Estimated by a model fitted to DFT

1. 2H-MoS2 (space group P63/mmc), Be substituting for Mo paired with P at a S site: ML-estimated HSE06 charge-neutral pair binding energy 1.36 eV
2. wurtzite GaN (space group P63mc), interstitial F atom in the first coordination shell of one P atom in place of a host Ga atom: ML-predicted HSE06 binding energy evaluated at the conduction band's bottom 0.8 eV
3. 4H-SiC, nearest-neighbor pair of a Te_Si substitution and Pd in place of one Si atom: estimated HSE06 binding energy when E_F lies at mid-gap 0.91 eV
4. YOF (space group R-3m), interstitial Br atom in charge state +1, rhombohedral: surrogate r2SCAN migration barrier 1.28 eV
5. Al2O3, Sc interstitial in the +3 charge state, θ-phase: ML-estimated r2SCAN long-range migration barrier 1.18 eV
6. β-Ga2O3, Fe_Ga-Ti_Ga pair: surrogate HSE06 complex binding energy, Fe_Ga(0) + Ti_Ga(0) → Fe_Ga–Ti_Ga(0) 0.29 eV
7. germanium, nearest-neighbour pair of substitutional Se on the Ge site and S at a site normally held by Ge: ML-estimated HSE06 (remark: shallow levels aren't counted) CBM-referenced depth of ε(+2/0) 0.09 eV
8. zinc-blende GaAs, C in place of one As atom paired with Zr substituting for Ga: ML-HSE06 binding energy (Fermi level at the conduction band's bottom) 0.49 eV
9. cubic In2O3, tin atom occupying an indium site next to an extra, interstitial carbon atom: ML-predicted HSE06 binding energy (attraction positive) for Sn_In(+1) + C_i(0) → Sn_In–C_i(+1) 0.21 eV
10. fluorite-type CoSi2, vacancy-assisted Ca on Si sites (with V_Si): estimated r2SCAN migration energy 2.3 eV
11. monoclinic HfO2 (space group P21/c), one Lu atom in place of a host Hf atom next to the O interstitial: surrogate HSE06 complex binding energy with E_F at mid-gap -0.13 eV
12. InGaZnO4 (space group P2/m), 1NN complex of As substituting for Ga with an empty O lattice site, an ordered alloy: ML-estimated HSE06 (remark: shallow levels aren't counted) transition level above valence band (+1/0) 2.85 eV